These calculated values have been blurred a little, so none is exact

{"compound": "4H-SiC", "space_group": "P63mc", "system": "Cl_C-Sc_Si pair", "method": "approximate HSE06", "energy gain upon Cl_C(+2) + Sc_Si(-1) → Cl_C–Sc_Si(+1) [eV]": 1.71}
{"compound": "β-Ga2O3", "system": "O monovacancy adjacent to the Be_Ga substitutional defect", "method": "approximate HSE06", "binding energy for Be_Ga(-1) + v_O(0) → Be_Ga–v_O(-1) [eV]": -0.26}
{"compound": "polar orthorhombic HfO2", "system": "C-on-O substitution as a nearest neighbour of Sr at a site normally held by Hf", "method": "approximate HSE06", "binding energy when E_F lies at the conduction band's bottom [eV]": -1.59}
{"compound": "hafnon (HfSiO4)", "system": "nearest-neighbour pair of the Ti-on-Hf substitution and substitutional P on the Si site", "method": "approximate HSE06", "fixed-charge binding energy (q = -1) [eV]": 1.28}
{"compound": "diamond cubic Si", "system": "carbon on the silicon site next to carbon at a silicon site", "method": "approximate HSE06", "stabilization energy of the pair in C_Si(0) + C_Si(0) + 2 e⁻ → C_Si–C_Si(-2) [eV]": -0.9}
{"compound": "2H-MoS2", "system": "nearest-neighbour pair of the O_S substitutional defect and Cl at a site normally held by S", "method": "approximate HSE06", "E_B (neutral) [eV]": 0.34}
{"compound": "α-Al2O3", "system": "complex of a single Al vacancy and one N atom in place of a host O atom at nearest-neighbour separation", "method": "approximate HSE06", "remark": "N_O–v_Al(-4) may not be converged; N_O–v_Al can rearrange into a lower defect; v_Al can rearrange into a lower defect", "pair binding energy (N_O(-1) + v_Al(-3) → N_O–v_Al(-4)) [eV]": -1.45}
{"compound": "rock-salt MgO", "system": "Na on Mg's site next to a vacancy of Mg", "method": "approximate HSE06", "binding energy (positive if they attract) (Na_Mg(-1) + v_Mg(-2) → Na_Mg–v_Mg(-3)) [eV]": -0.96}
{"compound": "Hf0.5Zr0.5O2 in hafnia's polar orthorhombic form, with Hf and Zr in alternate (001) planes", "system": "single C atom replacing O paired with F at a site normally held by O at nearest-neighbour distance", "method": "approximate HSE06", "remark": "the host may rearrange around C_O–F_O(+7); C_O–F_O(+7) may not be converged; the host may rearrange around C_O(+6); C_O(+6) may not be converged", "reaction energy gain for C_O(+6) + F_O(+1) → C_O–F_O(+7) [eV]": -1.16}
{"compound": "monoclinic ZrO2", "space_group": "P21/c", "system": "Nb substituting for Zr adjacent to Sc substituting for Zr", "method": "approximate HSE06", "neutral-state association energy [eV]": 3}
{"compound": "α-SnO", "system": "vacancy of Sn next to interstitial H", "method": "approximate HSE06", "binding energy (positive if they attract) (between neutral defects) [eV]": 2.21}
{"compound": "rhombohedral LaAlO3", "space_group": "R-3c", "system": "Ca on La's site next to interstitial H", "method": "approximate HSE06", "binding energy for all-neutral constituents [eV]": 5.82}
{"compound": "bixbyite In2O3", "space_group": "Ia-3", "system": "one Si atom in place of a host In atom as a nearest neighbour of Zn on the In sublattice", "method": "approximate HSE06", "remark": "the host may rearrange around Si_In–Zn_In(+2); the host may rearrange around Zn_In(+1)", "binding energy at E_F = the host's own trapped hole's level [eV]": 0.39}
{"compound": "crystalline InGaZnO4, with Ga and Zn ordered in rows", "system": "nearest-neighbour configuration of a single Zn atom replacing Ga and Ga substituting for Zn", "method": "approximate HSE06", "binding energy (positive if they attract) (Ga_Zn(+1) + Zn_Ga(-1) → Ga_Zn–Zn_Ga(0)) [eV]": 1.05}
{"compound": "cassiterite (SnO2)", "system": "substitutional Zn on the Sn site adjacent to a vacancy left by a missing O atom", "method": "approximate HSE06", "binding energy associated with Zn_Sn(-2) + v_O(+2) → Zn_Sn–v_O(0) [eV]": 2.71}
{"compound": "wurtzite GaN", "system": "C_N substitutional defect next to Zn at a site normally held by Ga", "method": "approximate HSE06", "remark": "the host may rearrange around C_N(+3)", "binding energy of the pair in charge state +4 [eV]": 3.87}
{"compound": "diamond", "system": "As on C's site next to interstitial C", "method": "approximate HSE06", "energy released by the reaction As_C(0) + C_i(-1) → As_C–C_i(-1) [eV]": 5.09}
{"compound": "wurtzite ZnO", "system": "complex of F at an O site and F on the O site", "method": "approximate HSE06", "binding energy of the +2 complex [eV]": -0.51}
{"compound": "2H-AlN", "system": "Sc substituting for Al next to substitutional Y on the Al sublattice", "method": "approximate HSE06", "binding energy at E_F = the valence band's top [eV]": 0.07}
{"compound": "alpha-quartz GeO2", "space_group": "P3121", "system": "F-on-O substitution paired with Y occupying one Ge site at nearest-neighbour distance", "method": "approximate HSE06", "remark": "Y_Ge can rearrange into a lower defect", "binding energy (positive if they attract) (F_O(-1) + Y_Ge(-1) → F_O–Y_Ge(-2)) [eV]": 0.43}
{"compound": "hexagonal La2O3", "system": "Al on La's site next to a vacancy of O", "method": "approximate HSE06", "energy gain upon Al_La(0) + v_O(+1) → Al_La–v_O(+1) [eV]": 0.47}
{"compound": "beta-Si3N4", "space_group": "P63/m", "system": "complex of Al on the Si sublattice and one Ge atom in place of a host Si atom at nearest-neighbour separation", "method": "approximate HSE06", "binding energy (attraction positive) for Al_Si(0) + Ge_Si(0) → Al_Si–Ge_Si(0) [eV]": -0.35}
{"compound": "alpha-quartz SiO2", "system": "nearest-neighbour pair of Hf substituting for Si and the Li interstitial", "method": "approximate HSE06", "complex binding energy for total charge +1 [eV]": 0.38}
{"compound": "rutile TiO2", "space_group": "P42/mnm", "system": "Ga atom occupying a Ti site next to Ga replacing a Ti atom", "method": "approximate HSE06", "remark": "sensitive to the host's soft mode; Ga_Ti–Ga_Ti can rearrange into a lower defect", "binding energy, neutral complex from neutral partners [eV]": -0.11}